Rough figures, taken from calculations and perturbed at random

Crystal  Space group  Case  Functional  Remark  Result
4H-SiC  -  Si vacancy adjacent to substitutional As on the Si site  approximate HSE  As_Si–v_Si can rearrange into a lower defect; v_Si can rearrange into a lower defect  binding energy (As_Si (q = +1) + V_Si (q = -2) → (As_Si–V_Si) (q = -1), positive means attraction) 1.06 eV
β-Ga2O3  C2/m  Be on Ga's site next to Mg on Ga's site  approximate HSE  -  binding energy (neutral pair from neutral constituents, positive means attraction) 1.18 eV
ferroelectric orthorhombic HfO2  -  substitutional C on the O site adjacent to substitutional C on the O site  approximate HSE  a level of C_O–C_O may be missing  binding energy (C_O (q = -2) + C_O (q = -2) → (C_O–C_O) (q = -4), positive means attraction) -0.89 eV